Machine-learning estimates, not calculations

A Fe dopant on a Hf site neighboring a Sn dopant on a Hf site (FeHf–SnHf) in baddeleyite-type hafnium(IV) oxide was studied in estimated HSE06 (remark: shallow levels aren't counted), where its (0/-1) defect level below the bottom of the conduction band equals 4.55 eV.